A machine-learned model estimated all of the following values to approximate the stated functional; they are not calculations or measurements. Some random noise has been added.

The predicted pair dissociation energy (energy needed to split the neutral pair into isolated neutral defects) for a complex of one Zr atom in place of a host Ge atom and substitutional Br at nearest-neighbour separation in germanium, using estimated HSE06, is 2.2 eV.
With estimated r2SCAN, the interfacial segregation energy for the amorphous AlO1.29N0.14/Si(001) heterointerface hosting Se at a site normally held by Si (remark: an idealized interface; a learned potential made the glass) is -1.4 eV.
The entry for β-Ga2O3 with Ta at a site normally held by Ga sitting right next to a single Mo interstitial records the estimated HSE06 pairing energy (isolated neutral defects minus neutral pair, positive if bound) as -0.2 eV.
The table lists the estimated HSE06 neutral-interstitial binding energy for the complex formed when interstitial W joins the dopant-decorated vacancy In3V in silicon as 2.21 eV.
Next is the Al_Si substitutional defect at the CuTe/Si(110) interface (remark: an idealized interface), where estimated r2SCAN puts the energy of segregation (dopant at the optimal interface site minus dopant in the semiconductor) at -1.24 eV.
Within the estimated HSE06 approximation, the binding energy of the added interstitial for the defect in silicon made by adding the Na_i defect to the dopant-decorated vacancy Sb4V (remark: all defects neutral) takes the value 1.00 eV.
The predicted neutral-interstitial binding energy for the Cu interstitial bound to the P4V cluster in germanium, using estimated HSE06, is 3.64 eV.
At the estimated HSE06 level, the vacancy-dopant cluster binding energy (amount by which the neutral cluster lies below all its isolated neutral parts) for the Bi3NV complex in silicon is about 7.9 eV.
This section concerns a single Ag interstitial and the Ta interstitial side by side in crystalline InGaZnO4, with Ga and Zn ordered in rows, whose pair binding energy (neutral charge states, negative if unbound) in estimated HSE06 is 0.5 eV.
In this work, the neutral-pair binding energy for SiGe, ordered as zinc blende (the real alloy is random) containing Se occupying one Ge site and the Ca_Si substitutional defect as nearest neighbours at the estimated HSE06 level is 2.56 eV.
Using estimated r2SCAN, we find that the best-site segregation energy for the NbGe2/Si(001) heterointerface hosting As on a host lattice site (remark: an idealized interface) is -0.6 eV.
Evaluating the interstitial detachment energy (cost of moving the added interstitial far from the cluster, all species neutral) for the BV cluster in Ge (Fd-3m) with the Zn_i defect attached with estimated HSE06 gives 4.7 eV.
We report the estimated HSE06 complex binding energy (sum of the two neutral formation energies minus that of the neutral pair) for Re at a site normally held by Sc as a nearest neighbour of Br on the O sublattice in bixbyite Sc2O3 as about 0.21 eV.
The estimated r2SCAN data give the segregation energy for a single Mo interstitial placed at the Sc-on-Si(001) interface (remark: an idealized interface) as about -2.3 eV.
In this work, the interfacial work of separation (both surfaces relaxed, impurity retained by the one that binds it more strongly) for the TiN(001)/WSi2(001) (molybdenum disilicide structure) interface with C at 12.2 atoms per nm² (remark: not checked against measurements) at the estimated r2SCAN level is 0.0 J/m2.
Checked the estimated r2SCAN relaxed separation work (lower of the values for leaving the impurity on the film or on the substrate) for NiAl(110) on TiO2-ended cubic perovskite-type SrTiO3(001) with C at a dose of 8.8e14 cm^-2 where the two meet (remark: not checked against measurements) and got 0.7 J/m².
Estimated work of separation (relaxed separated slabs minus the joined interface, per unit area, with the impurity on its preferred side) for an overlayer of Au(001) on W2C(101) (ζ-Fe2N structure) with Cl at 12.9 atoms per nm² at the buried interface (remark: not checked against measurements) (estimated r2SCAN): about 0.5 J/m².
Evaluating the work of separation after relaxation for the interface between Ag(111) and PdCoO2(01-12) (delafossite structure) containing 7.0 Mn atoms per square nanometre (remark: this method has passed no lab check, and failed one on pairs that react) with estimated r2SCAN+rVV10 gives 2.17 J/m².
